Learned estimates of DFT results for materials that may not exist.

According to ML-evGW0, Ge7F16 [Cc] has an estimated band gap Eg of 7.67 eV.
At the ML-HSE06 level, KLa2Te3 [P-3m1] shows an estimated band gap Eg of 0.00 eV.
At the ML-DD-RSH-CAM with spin-orbit coupling level, Ba5ZnMg2Si4O16 [P2] shows an estimated band gap Eg of 8.02 eV.
According to ML-HSE06, Cs3Zn2VS6 [C2/c] has an estimated band gap Eg of 1.95 eV.
According to ML-HSE06, Cs3(GeO3)I [P3] has an estimated band gap Eg of 4.80 eV.
According to ML-GW (G0W0@r2SCAN), YAuF6 [P422] has an estimated band gap Eg of 6.23 eV.
According to ML-HSE06, Bi2O2ICl2 [P-1] has an estimated band gap Eg of 1.76 eV.
At the ML-DD-r2SCANH with spin-orbit coupling level, TlClSe2 [Pnma] shows an estimated band gap Eg of 1.81 eV.